Approximate values: calculated results with some random noise added.

The predicted binding energy of the complex ((Al_{Si}–Al_{Si})⁰ from Al_{Si}⁰ + Al_{Si}⁰, positive = bound) for Al on Si's site next to Al on Si's site in β-Si3N4 (P63/m), using approximate HSE06, is 0.34 eV.
With the approximate PBE0 functional, the binding energy of the complex ((O_{i}–O_{i})⁻⁴ from O_{i}⁻² + O_{i}⁻², positive = bound) for a complex of an oxygen interstitial and an oxygen interstitial (O_{i}–O_{i}) in ordered Hf0.5Zr0.5O2 (Pc, monoclinic, ordered arrangement of the alloy atoms) (remark: O_i–O_i(-4) may not be converged) works out to about 0.72 eV.
The approximate r²SCAN+rVV10 with HSE06 band edges conduction band discontinuity ΔE_c (positive if higher in Cs2O) for R-3m Cs2O(0001) on Pm-3m CsCl(110) is 0.50 eV.
Modelling interstitial Li at the Ge/Si(110) interface (1.59×10¹⁴ atoms/cm²) with approximate HSE06, one finds that the dopant segregation energy (interface minus Ge bulk) is 0.03 eV.
At the approximate r²SCAN with HSE06 band edges level, the barrier height Φ_Bp for the Pd3B/4H-SiC(000-1) metal-semiconductor junction (remark: this method failed its lab check) is about 1.7 eV.
With approximate r²SCAN, the upper bound for the barrier height of long-range 3-D migration for the gold–vacancy pair moving on the tantalum sublattice in WC-type TaN (P-6m2, hexagonal) is about 4.6 eV.
